La3Sn [Pm-3m] by ML-r2SCAN+rVV10 → universal anisotropy index A^U 0.3
FeAu3P5 [P-3] by ML-r2SCAN+rVV10 → cell volume per atom 17 A^3/atom
NaCd(CO3)F [P-6c2] by ML-r2SCAN → IIR of the strongest band 2219 km/mol
CaNi2In [Pmma] by ML-r2SCAN → Debye velocity 2.7 km/s
CaZrV2Bi2O11 [P-1], for T = 300 K by ML-r2SCAN → median mean free path of heat carriers 8 nm
ScCu2Ga2 [P-3m1] by ML-r2SCAN → density of states at the Fermi level 0.37 per eV per atom
C0.88Ca0.09H0.03 glass (density 2.823 g/cm³) by ML-r2SCAN+rVV10 (remark: a learned potential made the glass; the potential biases the coordination) → average number of nearest neighbors per atom 4
Cr6NiAl [Pm-3] by ML-r2SCAN → imaginary part of the dielectric constant due to interband transitions at 3 eV 22
SrZnP14 [I41md] by ML-r2SCAN+rVV10 and r2SCAN → average longitudinal optical (LO) phonon energy 13 meV
Bi5W2N7 [Cmmm] by ML-r2SCAN → elastic tensor component C11 199 GPa
RhSn deposited on AlGaN2(10-10) by ML-r2SCAN with HSE06 band edges (remark: this method failed a lab check) → Schottky barrier Φp 2.0 eV
CdAlSeF [P3m1] by ML-r2SCAN+rVV10 shifted to the HSE06 gap → α_dir(589 nm) 3 per μm